Surrogate-model predictions

compound, space group, system, theory, remark, result
β-Ga2O3, C2/m, Mo on Ga's site next to a vacancy of O, estimated HSE06, shallow levels aren't counted, transition level ε(3+/2+) measured from the VBM 2.23 eV
zinc-blende ZnTe, "F-43m, cubic", "interstitial gold diffusion, singly negative", surrogate r2SCAN, -, migration barrier 0.7 eV
m-HfO₂, -, S_O-Y_Hf associate, ML-predicted HSE06, -, association energy (energy released on pairing) for (S_O–Y_Hf)⁷⁺ from S_O⁸⁺ + Y_Hf⁻ 1.9 eV
diamond-cubic Si, "Fd-3m, cubic", "interstitial scandium diffusion, net charge 0", estimated r2SCAN, -, migration barrier 1.93 eV
quartz (SiO₂), "P3₂21, trigonal", Te_O-Liᵢ associate, surrogate HSE06, shallow levels aren't counted, transition level ε(+/-) measured from the VBM 6.05 eV
monoclinic ZrO2, P21/c, interstitial Cu next to interstitial Cu, estimated HSE06, shallow levels aren't counted, transition level ε(2+/0) measured down from the CBM 0.96 eV
4H-SiC, -, Cᵢ-Cuᵢ associate, ML-HSE06, shallow levels aren't counted, transition level ε(3+/2+) measured from the VBM 0.28 eV
wurtzite AlN, "P6₃mc, hexagonal", "aluminum-vacancy-assisted migration of aluminum-site iron, singly negative", ML-predicted HSE06, -, migration barrier 2.8 eV
zinc-blende Si₀.₅Ge₀.₅, -, "V_Si-Beᵢ associate, ordered arrangement of the alloy atoms", ML-predicted HSE06, -, association energy (energy released on pairing) for EF at midgap 2.06 eV
bixbyite In₂O₃, "Ia-3, cubic", Be_In-Sn_In associate, estimated HSE06, shallow levels aren't counted, transition level ε(+/0) measured from the VBM 0.86 eV
α-Al2O3, R-3c, Be on Al's site next to Sn on Al's site, ML-predicted HSE06, -, association energy (energy released on pairing) for (Be_Al–Sn_Al)²⁺ from Be_Al⁺ + Sn_Al⁺ -0.06 eV
hexagonal BN, -, F_N-F_N associate, estimated HSE06, -, association energy (energy released on pairing) for neutral defects 1.54 eV
α-GaN, -, P_N-Sr_Ga associate, surrogate HSE06, shallow levels aren't counted, transition level ε(+/0) measured from the VBM 0.79 eV
monoclinic ordered Hf₀.₅Zr₀.₅O₂, "Pc, monoclinic", "Na_Hf-Sr_Zr associate, ordered arrangement of the alloy atoms", estimated HSE06, shallow levels aren't counted, transition level ε(+/0) measured from the VBM 0.76 eV
tetragonal HfSiO₄, "I4₁/amd, tetragonal", V_Hf-Clᵢ associate, estimated HSE06, shallow levels aren't counted, transition level ε(-/2-) measured down from the CBM 5.13 eV
zinc-blende InP, F-43m, Ga on P's site next to Se on P's site, ML-HSE06, shallow levels aren't counted, transition level ε(0/-) measured from the VBM 0.88 eV
wurtzite ZnO, P63mc, Cu on Zn's site next to Si on O's site, estimated HSE06, -, association energy (energy released on pairing) for (Cu_Zn–Si_O)⁺ from Cu_Zn⁰ + Si_O⁺ 1.33 eV